Approximate values from a learned model for known or invented materials.

| formula | method | remark | electron barrier height [eV] |
|---|---|---|---|
| film of Ta0.7Hf0.3O2.35 on SiGe | ML-r2SCAN with hybrid band edges | a learned potential made the glass; this method failed a lab check | 1.19 |